N-terminated antiperovskite-type Ti3AlN(001) with a Pd(111) overlayer by ML-r²SCAN+rVV10 (remark: this method failed a lab check) -> work of separation 4.1 J/m²
YBi4S6 (Cmcm) by ML-DFT-r2SCAN -> energy of formation -0.8 eV per atom
W (Pm-3n), dilute Fe solute by ML-DFT-r2SCAN -> heat of solution from its element 0.7 eV
amorphous As0.33Te0.26Ga0.23Se0.18 by ML-DFT-HSE06 (remark: a learned potential made the glass) -> predicted gap without tail states 1.7 eV